S₂H₆Se₂ in Fdd2, orthorhombic by ML-r2SCAN+rVV10 => hole mass 1.75 m_e